Estimates, from a fitted model

Here, K$_2$B$_{24}$S$_7$ has an ML-estimated bulk modulus K of 120 gigapascals. Here, Ti$_2$B$_2$O$_7$ has an ML-estimated bulk modulus K of 150 gigapascals. Here, Ba$_{0.0995}$Mg$_3$Sc$_{0.8955}$Bi$_{0.995}$Te$_{0.01}$ has an ML-estimated bulk modulus K of 49 gigapascals. Here, MnFe2 has an ML-estimated bulk modulus K of 140 gigapascals.